Crystal	Symmetry	Functional	CIELAB lightness L*
Ba4Ga6Si12Ni3Pd2Rh	P-4m2, no. 115	ML-r2SCAN	77.6